Task: estimate the ML-DFT (r2SCAN) result for Zr5MnZn4 (space group P4/mmm).
Answer: modulus of rigidity (G) 44 GPa

Q: What does ML-r2SCAN+rVV10 give for cubic KAg3TiSe4 (space group P-43m, #215)?
A: The me* is 1.6 mₑ.

Task: estimate the ML-hybrid DFT (HSE06) result for Sr2ZnF7 (space group C2/c).
Answer: estimated band-gap energy 1.3 eV

Q: What does ML-r2SCAN+rVV10 give for monoclinic PbSrLa2Te4 (space group P2/m, #10)?
A: The estimated band-gap energy is 0.0 eV.

Q: What does ML-DFT (r2SCAN) give for trigonal Mg16CuSi28Ir21Pd10 (space group P-3m1, #164)?
A: The bulk elastic modulus is 168 GPa.

Task: estimate the ML-r2SCAN+rVV10 result for monoclinic magnesium orthoborate (space group C2/m, #12).
Answer: bulk elastic modulus 138 GPa

Task: estimate the ML-r2SCAN+rVV10 result for orthorhombic CsMgScSe3 (space group Fddd, #70).
Answer: modulus of rigidity (G) 17 GPa

Task: estimate the ML-hybrid DFT (HSE06) result for amorphous Si-Sc-La-O (cation ratio Si:Sc:La = 86:9:5) (remark: a learned potential made the glass).
Answer: estimated band gap (tail states included) 6.0 eV

Task: estimate the ML-DFT (r2SCAN) result for tetragonal Ta8VSi3 (space group I-42d, #122).
Answer: modulus of rigidity (G) 105 GPa

Q: What does ML-BEEF-vdW, on RPBE's structures give for tetragonal Fe4CoPt3 (411) (space group I4/mmm, #139)?
A: The CH3 adsorption energy (BEEF-vdW) is 0.6 eV.

Q: What does ML-DFT (r2SCAN) give for Cu alloyed with Te (T = 850 K)?
A: The free energy change per solute atom on segregation from the bulk to grain boundaries is -0.9 eV.

Task: estimate the ML-r2SCAN+rVV10 result for a film of platinum monogermanide (011) on tungsten diselenide (0001) (remark: this method failed a lab check).
Answer: separation work 0.4 J/m^2

Task: estimate the ML-DFT (r2SCAN) result for Cs2Se (space group I41/amd).
Answer: hole eff. mass 2.5 mₑ

Task: estimate the ML-DFT (r2SCAN) result for rhombohedral Hf3N2 (01-15) (space group R-3m, #166).
Answer: hydrogen adsorption energy calculated with the r²SCAN functional -1.5 eV

Q: What does ML-r2SCAN+rVV10 give for WSe6AtCl6 (space group P-1)?
A: The hole eff. mass is 4 mₑ.

Q: What does ML-r2SCAN+rVV10 with HSE06 band edges give for cadmium diphosphide (100) with an erbium(0001) overlayer (remark: this method failed a lab check; 4f levels left out)?
A: The Schottky barrier height for electrons is 0.8 eV.

Task: estimate the ML-r2SCAN+rVV10 result for Cs3H9Ag4P10 (space group Pm-3).
Answer: bulk elastic modulus 25 GPa

Q: What does ML-r2SCAN+U give for monoclinic RbK2YbCr2O8 (space group Cm, #8)?
A: The estimated band-gap energy is 0.2 eV.

Task: estimate the ML-HSE06 + SOC result for a gallium arsenide/SiGe (Ge fraction 0.125) heterostructure, pseudomorphic on Ge(110) (remark: this method failed a lab check).
Answer: hole barrier from GaAs into Si0.875Ge0.125 0.0 eV

Task: estimate the ML-hybrid DFT (HSE06) result for Nb on Hf's site in Cu2HfTe2Se (space group C2/m) (remark: further charges may be stable).
Answer: trap level Et − Ev (0/1-) 0.8 eV

Task: estimate the ML-r2SCAN+rVV10 result for amorphous Se-Ge-S-Si (15 at.% Ge, 14 at.% S and 12 at.% Si, balance Se) (remark: a learned potential made the glass).
Answer: density (d) 3.5 g/cm^3

Q: What does ML-r2SCAN+rVV10 give for the niobium diselenide/single-layer palladium diselenide contact?
A: The energy per unit area to separate the interface into unrelaxed slabs is 0.3 J/m^2.

Task: estimate the ML-DFT (r2SCAN) result for tetragonal Ca2Pd4As3V (space group P-4m2, #115).
Answer: bulk elastic modulus 102 GPa

Task: estimate the ML-HSE06 + SOC result for GaAs0.3125Sb0.6875/In0.75Al0.25As0.6875Sb0.3125 on InP(001) (remark: this method failed a lab check).
Answer: electron barrier from GaAs0.3125Sb0.6875 into In0.75Al0.25As0.6875Sb0.3125 -0.3 eV